# Output of a DFT surrogate (not simulated directly)

Q: What does ML-r2SCAN give for Sc8Ge5Au [I-4, no. 82]?
A: The Drude plasma frequency is 1.32 eV.

Task: estimate the ML-r2SCAN+D3 result for amorphous As13Si11Te50Se26 (remark: a learned potential made the glass).
Answer: formation energy per atom (ΔE_f) -0.02 eV/atom

Q: What does ML-r2SCAN+U give for LiSr2PuO6 [P21/c] (remark: without LO-TO splitting)?
A: The top zone-centre optical mode is 723 cm^-1.

Q: What does ML-r2SCAN+rVV10 give for tetragonal MgF2(101) grown on cubic Ge(110), fit 2 (remark: this method failed a lab check)?
A: The work of separation (WoS) is 0.36 J/m2.